Surrogate-model predictions

- monoclinic HfO2 [P21/c], Al on Hf's site next to Mn on Hf's site: ML-predicted HSE06 (remark: shallow levels aren't counted) donor level (+/0) above E_v 0.89 eV